Fr1 O8 Rh1 S2 (space group No. 2)
functional: ML-HSE06 hybrid DFT
predicted band gap: 3.6 eV

Al1 In1 O9 Sc4 (space group No. 4)
functional: ML-DD-r2SCANH with spin-orbit coupling
predicted band gap: 6.6 eV

BaMg2Hf2S7 (space group Pnma)
functional: ML-HSE06 hybrid DFT
predicted band gap: 2.2 eV

Cs2 H9 Tc1 (space group No. 189)
functional: ML-HSE06 hybrid DFT
predicted band gap: 5.8 eV

Ge1 S1 Se1 (space group No. 137)
functional: ML-DD-r2SCANH with spin-orbit coupling
predicted band gap: 2.0 eV

C16H12O5Zn (space group P2/c)
functional: ML-G0W0 with spin-orbit coupling
predicted band gap: 4.8 eV

C3H5Se7O5 (space group P21)
functional: ML-HSE06 hybrid DFT
predicted band gap: 2.5 eV

Hf9AlAsO21 (space group R3)
functional: ML-HSE06 hybrid DFT
predicted band gap: 4.7 eV

Mn1 Mo1 O6 Te1 (space group No. 18)
functional: ML-HSE06 hybrid DFT
predicted band gap: 3.3 eV

In3 P5 Sn1 Zn1 (space group No. 21)
functional: ML-HSE06 hybrid DFT
predicted band gap: 1.4 eV

Br1 F5 Sc2 (space group No. 123)
functional: ML-GW (G₀W₀@r2SCAN)
predicted band gap: 7.2 eV

SnH2Se (space group Pnna)
functional: ML-HSE06 hybrid DFT
predicted band gap: 2.2 eV

Ga1 In3 Te4 (space group No. 194)
functional: ML-HSE06 hybrid DFT
predicted band gap: 0.9 eV

F4 N2 O2 Sr1 (space group No. 12)
functional: ML-HSE06+D3
predicted band gap: 3.6 eV

C₁₅H₁₀CsNO₅ (space group No. 4)
functional: ML-HSE06 hybrid DFT
predicted band gap: 3.3 eV

kesterite Ag₂CdSnS₄
functional: ML-GW (G₀W₀@r2SCAN)
predicted band gap: 1.4 eV

Cs1 In2 Rb1 S4 (space group No. 2)
functional: ML-HSE06 hybrid DFT
predicted band gap: 3.3 eV

P1 Sc5 Te5 (space group No. 12)
functional: ML-HSE06 hybrid DFT
predicted band gap: 0.0 eV

SrLaAl3O7 (space group Cmm2)
functional: ML-HSE06 hybrid DFT
predicted band gap: 6.0 eV

Ta3NbN4O2 (space group P31m)
functional: ML-HSE06 hybrid DFT
predicted band gap: 0.0 eV

K3NaTiO4 (space group Cmc21)
functional: ML-HSE06 hybrid DFT
predicted band gap: 5.1 eV

Cl8 Li6 Zn1 (space group No. 225)
functional: ML-HSE06 hybrid DFT
predicted band gap: 6.1 eV

Ti2V2O9 (space group C2/c)
functional: ML-HSE06 hybrid DFT
predicted band gap: 3.3 eV

Na3CaHgSbO6 (space group C2)
functional: ML-HSE06 hybrid DFT
predicted band gap: 2.7 eV